Estimates, from a fitted model

For each compound: ML-estimated fundamental gap [eV]; ML-estimated bulk modulus B [gigapascals]; ML-estimated elastic modulus [GPa]
La2Sn1.6Ti0.4O7: 4.1 174 210
CdS0.12Te0.88: 1.4 43.8 39.3
Pb0.94Sr0.06Te: 0.40 41.1 59
Rb2IrI6: 1.5 13.8 15.9
S0.1Te0.9 (No. 15): 0.53 19.7 38.1
Li2SnPbS4: 2.0 41.3 52
Ni0.06As2Ru0.94: 0.78 155 248
ZnSe0.75S0.25: 2.8 68 79